Crystal  Space group  Method  m_h [m0]
Y2RuSnO7  Imma, no. 74  ML-r2SCAN meta-GGA  2.07
C16H10N4O4  Cc, no. 9  ML-r²SCAN+rVV10  7.2
KCeSi3O8  P-1, no. 2  ML-r2SCAN meta-GGA  48
CsNaCdSe2  P312, no. 149  ML-r²SCAN+rVV10  1.51
Fe2GaO2(SbO3)  Pbam, no. 55  ML-r²SCAN+U  15.3
BaMo2O3(PO4)(P2O7)  Cc, no. 9  ML-r²SCAN+U  9.7
CsCuS4  P212121, no. 19  ML-r²SCAN+rVV10  5.5
ThHgAsN  R-3m, no. 166  ML-r2SCAN meta-GGA  0.48
CaNiMnO(PO4)2  Pnma  ML-r²SCAN+U  4.9
Ca2ZnCdGe4N8  Cc, no. 9  ML-r2SCAN meta-GGA  2.39
Bi2SnSe4  C2/m, no. 12  ML-r²SCAN+rVV10  0.33
SrLi2SnSe2S2  C2, no. 5  ML-r²SCAN+rVV10  0.87
Li3Tl3Ge3PF21  C2/c, no. 15  ML-r2SCAN meta-GGA  6.3
ZnAl2Te2Se2  P1, no. 1  ML-r²SCAN+rVV10  0.71
InRe3Bi3Te12  R3m, no. 160  ML-r²SCAN+rVV10  1.27
Fr3RbLa6Lu2F28  Cmmm, no. 65  ML-r2SCAN meta-GGA  14.8